# Approximate values from a learned model for materials that may not exist

When C2/c MgGeO3(110) on I-4 Ni3P(110) is calculated with ML-r2SCAN+rVV10 (remark: this method failed a lab check), the ideal work of separation is 1.02 J/m2.

When Co3Si2 (I4/mmm) is calculated with ML-r²SCAN, the shear modulus of elasticity is 110 GPa.

When Zn₄MnOs₃ (R3̄m) is calculated with ML-r²SCAN, the predicted band-gap energy is 0.00 eV.

When WSi₂ (001) on an Ag₂ZnSnS₄ (103) substrate is calculated with ML-r2SCAN+rVV10 with HSE06 band edges (remark: this method failed a lab check), the Ec − EF at the interface is 0.38 eV.

We ran ML-r2SCAN+rVV10 on Si₆₇H₁₈Co₁₅ glass (density 2.251 g/cm³) (remark: a learned potential made the glass) and found that its Young's modulus of elasticity is 110 GPa.

When Ca₂P₂O₇ (C2/c) is calculated with ML-DD-r2SCANH with spin-orbit coupling, the predicted band-gap energy is 9.67 eV.

We ran ML-r2SCAN+rVV10 on Fm-3m PtIn2(111) on Cmcm SnSe(111) (remark: this method failed a lab check) and found that its ideal work of separation is 0.81 J/m2.

We ran ML-r²SCAN on Au in Al at 850 K and found that its Gibbs energy of GB segregation is -0.43 eV.

When the β-Al₀.₂₅In₀.₂₅Ga₁.₅O₃/β-Ga₀.₅Al₁.₅O₃ interface, pseudomorphic on β-Al₁.₂₅In₀.₂₅Ga₀.₅O₃(001) is calculated with an ML model of a dielectric-dependent hybrid with spin–orbit coupling (remark: this method failed a lab check), the Ec(β-Al₁.₅Ga₀.₅O₃) - Ec(β-Al₀.₂₅In₀.₂₅Ga₁.₅O₃) is 1.34 eV.

When ZrSi₁₅(CN₂)₈N₁₆ (P1) is calculated with ML-HSE, the predicted band-gap energy is 3.50 eV.

We ran ML-HSE on Cl(S) in AgCuCdSiS₄ (I4̄) (remark: further charges may be stable) and found that its charge-state transition level (0/+) referenced to the VBM is 2.05 eV.

We ran ML-r²SCAN on a dilute Ni solute in In (P63/mmc) and found that its solution energy relative to the elemental solute is 0.90 eV.